# Machine-learning estimates for materials that may not exist (not calculations)

compound; space group; method; P-wave velocity VP [km/s]
Hf4Co2PtPb3S5; R3m; ML-DFT-r2SCAN; 3.79
CuMn2SbS2; I-4m2; ML-DFT-r2SCAN; 4.30
V13InS20; I-4; ML-DFT-r2SCAN; 5.76
ZrRhZn5; P4/mmm; ML-DFT-r2SCAN; 4.84
Sc2Co3Si5; P4/mnc; ML-DFT-r2SCAN; 7.59
K2Ti(BrO3)6; R-3; ML-DFT-r2SCAN; 3.50
Sn2Mg2RuAu2Zn; P-4m2; ML-DFT-r2SCAN; 3.76
Sc2Ru3CaSi4; P-4m2; ML-DFT-r2SCAN; 6.34